Nb$_2$Fe$_2$BaO$_8$ [I4$_1$/acd]; ML-HSE06; high-frequency dielectric constant 4.32
CdGa2HgSb2S2 [P21]; ML-HSE06; high-frequency dielectric constant 9.7
PrSF [P4/nmm]; ML-r2SCAN; high-frequency dielectric constant ε$_∞$ (r2SCAN) 5.37
α-calcium chromite; ML-HSE06; high-frequency dielectric constant 3.98
Ta$_7$Y$_3$O$_{19}$ [P6$_3$/m]; ML-r2SCAN; high-frequency dielectric constant 7.43
HfTl$_2$F$_6$ [P$\bar{3}$m1]; ML-HSE06; high-frequency dielectric constant 2.83
MoAlZnO$_4$ [R3m]; ML-r2SCAN; high-frequency dielectric constant ε$_∞$ (r2SCAN) 4.50
Zn5TeS4 [I-4]; ML-r2SCAN; high-frequency dielectric constant ε$_∞$ (r2SCAN) 5.94